Rough figures, taken from calculations and perturbed at random.

Using approximate r²SCAN+rVV10, we find that the work of separation W_sep for the TiB (001)/ThP (100) interface is 3.0 J/m².
The short answer is that the approximate PBE0 metastable charge-state transition level (2-/-) referenced to the VBM for an oxygen-on-nitrogen substitution next to an oxygen-on-nitrogen substitution in wurtzite AlN (P6_3mc) is 5.71 eV.
For reference, the approximate DFT-r2SCAN charge-state transition level (0/+) referenced to the VBM for a carbon-on-silicon substitution next to the potassium interstitial in α-quartz O2Si is about 4.4 eV.
Note that the approximate DFT-r2SCAN barrier to migration along the (0 0 1) plane for Ga_i migration in hexagonal La2O3 (q = +1) is about 1.70 eV.
When the magnesium–vacancy pair moving on the gallium sublattice in β-Ga2O3 (q = -4) (remark: The guest and the vacancy have formal charges of one sign, so they may repel, and be kept together only by the definition) is treated with approximate DFT-r2SCAN, the 3D migration energy E_m (upper bound) is 2.92 eV.
For a carbon-on-aluminum substitution next to a zirconium-on-aluminum substitution in sapphire (Al2O3) (remark: C_Al–Zr_Al(-2) has rearranged away from the named sites; the host may rearrange around C_Al–Zr_Al(-2)), the approximate DFT-HSE06 metastable charge-state transition level (2-/-) under the CBM is about 2.60 eV.
Using approximate DFT-r2SCAN, we find that the ΔE vs. main interface site (Si site, Si interior) for Te_Ge or Te_Si at the interface between Si and the Si0.75Ge0.25(001) substrate (sheet concentration of 1.66×10¹⁴ atoms/cm²) (remark: the alloy is an ordered stand-in) is about 0.0 eV.
Based on approximate HSE06 (VASP, unrelaxed), the shift in the Schottky barrier for electrons for As_Si at the a-Y0.33Si0.67/Si contact (plane 3, site 3, 4 Si neighbours, sample 4) is estimated at about -1.0 eV.
Approximate DFT-r2SCAN | Mn migration by the vacancy mechanism in NiSi (Pnma, orthorhombic, on Ni's site, paired with a vacancy of Ni) | migration energy (E_m) for three-dimensional transport | about 2.9 eV
Next is Bi_As or Bi_P at the In0.5Ga0.5P/GaAs(001) interface (sheet concentration of 1.56×10¹⁴ atoms/cm²), where approximate DFT-r2SCAN puts the ΔE_seg (In0.5Ga0.5P bulk → interface) at -0.17 eV.
With exchange and correlation described by approximate r²SCAN+rVV10 with HSE06 band edges, the electron barrier height for a film of Mo5Si3 (110) on cubic CdS (110) (remark: this method failed a lab check: a barrier's change between two metals on one substrate) is 0.25 eV.
The table lists the approximate r²SCAN with HSE06 band edges hole barrier height for Zr3Au/6H-SiC (0001) (remark: this method failed its lab check) as about 2.49 eV.
The approximate DFT-HSE06 number for the metastable charge-state transition level (4-/3-) under the CBM of a zinc-on-indium substitution next to an indium vacancy defect in bixbyite In2O3 (remark: Zn_In–v_In(-4) may not be converged) is about -0.09 eV.
The approximate DFT-HSE06 value of the metastable charge-state transition level (+/2+) under the CBM for a fluorine-on-carbon substitution next to a silicon antisite on the carbon site in 4H-CSi is 2.69 eV.
